Surrogate-model predictions

Pm-3m BaMoO<sub>3</sub> (110) on top of Cmce cobalt digermanide (201)
functional: surrogate r2SCAN+rVV10
work of separation: 1.1 J/m²

P-3m1 HfS2(0001) on C2/m In2Ge2O7(010)
functional: surrogate r2SCAN+rVV10
work of separation: 0.36 J/m²

Fm-3m copper (110) on top of Pm-3m MgPd (110)
functional: surrogate r2SCAN+rVV10
work of separation: 2.85 J/m²

Pnnm CuSe2(010) on Pm-3m RuAl(100)
functional: surrogate r2SCAN+rVV10
work of separation: 3.78 J/m²

Im-3m molybdenum (110) on top of P4<sub>2</sub>/mnm magnesium hydride (101)
functional: surrogate r2SCAN+rVV10
remark: this method failed a lab check: work of separation
work of separation: 2.4 J/m²

P63/mmc Ti3Al(0001) on Pm-3m PaIr3(110)
functional: surrogate r2SCAN+rVV10
work of separation: 5.4 J/m²

Fm-3m aluminum (111) on top of Pm-3m FeCo (110)
functional: surrogate r2SCAN+rVV10
work of separation: 3.79 J/m²

Pm-3m ruthenium aluminide (110) on top of P6/mmm zirconium diboride (0001)
functional: surrogate r2SCAN+rVV10
work of separation: 4.96 J/m²

Pm-3m ScPt<sub>3</sub> (100) on top of Fm-3m silver (111)
functional: surrogate r2SCAN+rVV10
work of separation: 2.86 J/m²

R-3m RbLaSe2(0001) on P21/c Ba2Bi2O5(100)
functional: surrogate r2SCAN+rVV10
work of separation: 0.36 J/m²

Fm-3m vanadium nitride (100) on top of Fm-3m chromium nitride (100)
functional: surrogate r2SCAN+rVV10
remark: this method failed a lab check: work of separation
work of separation: 3.86 J/m²

Pm-3m TmTl (110) on top of R-3c lanthanum aluminate (11-20)
functional: surrogate r2SCAN+rVV10
remark: this method failed a lab check: work of separation
work of separation: 2.02 J/m²

Pm-3m YMg (110) on top of Pnma nickel monosilicide (001)
functional: surrogate r2SCAN+rVV10
work of separation: 2.99 J/m²

I4/mmm ZrAl3(001) on Fm-3m ScSb(100)
functional: surrogate r2SCAN+rVV10
work of separation: 1.97 J/m²

I-42d ZnSnSb2(100) on P-4m2 CdZnTe2(001) [zincblende (100)]
functional: surrogate r2SCAN+rVV10
work of separation: 0.48 J/m²

Cmcm Pd<sub>3</sub>Te<sub>2</sub> (010) on top of I4/mcm Hf<sub>2</sub>Ge (112)
functional: surrogate r2SCAN+rVV10
work of separation: 3.39 J/m²

Cmcm CaSO4(010) on P-3m1 CaZn2P2(0001)
functional: surrogate r2SCAN+rVV10
work of separation: 0.31 J/m²

P2<sub>1</sub>3 PdGa (110) on top of Pnma chrome carbide (100)
functional: surrogate r2SCAN+rVV10
work of separation: 3.29 J/m²

I4/mmm Gd<sub>2</sub>BiO<sub>2</sub> (101) on top of I4/mmm molybdenum disilicide (101)
functional: surrogate r2SCAN+rVV10
work of separation: 1.71 J/m²

Ga(010) on PdSi(111) (MnP structure)
functional: surrogate r2SCAN+rVV10
remark: this method has passed no lab check, and failed one on pairs that react
work of separation: 2.01 J/m²

Fm-3m Rh(111) on Fd-3m Bi2Ru2O7(100)
functional: surrogate r2SCAN+rVV10
work of separation: 1.82 J/m²

Fd-3m silicon (111) on top of Fm-3m ceria (111)
functional: surrogate r2SCAN+rVV10
work of separation: 3.03 J/m²

Fm-3m Co2MnSi(111) on R-3m MgAl2Se4(0001)
functional: surrogate r2SCAN+rVV10
remark: this method failed a lab check: work of separation
work of separation: 0.84 J/m²

R-3c sodium nitrate (0001) on top of P6<sub>3</sub>/mmc sodium phosphide (0001)
functional: surrogate r2SCAN+rVV10
work of separation: 0.54 J/m²

P4/mmm BaNb<sub>4</sub>O<sub>6</sub> (001) on top of P-62m tantalum nitride (11-20)
functional: surrogate r2SCAN+rVV10
work of separation: 1.9 J/m²

Pm-3m TbZn (111) on top of Pm-3n Nb<sub>3</sub>Te (111)
functional: surrogate r2SCAN+rVV10
work of separation: 3.13 J/m²

P63/mmc AlTi4N3(0001) on Im-3m Mo(111)
functional: surrogate r2SCAN+rVV10
work of separation: 4.37 J/m²

R-3m Bi<sub>3</sub>Se<sub>4</sub> (0001) on top of Pm-3m YAg (100)
functional: surrogate r2SCAN+rVV10
work of separation: 3.77 J/m²

Au(111) on HfSi2(101) (C49 structure)
functional: surrogate r2SCAN+rVV10
remark: this method has passed no lab check, and failed one on pairs that react
work of separation: 2.5 J/m²

P63/mmc Ru(10-11) on P6422 TaSi2(0001)
functional: surrogate r2SCAN+rVV10
work of separation: 5.7 J/m²

P3<sub>1</sub>21 barium zincate (01-12) on top of F-43m titanium cobalt antimonide (110)
functional: surrogate r2SCAN+rVV10
work of separation: 1.99 J/m²

C2/m tantalum diantimonide (20-1) on top of R-3m Bi<sub>4</sub>Se<sub>3</sub> (0001)
functional: surrogate r2SCAN+rVV10
work of separation: 0.53 J/m²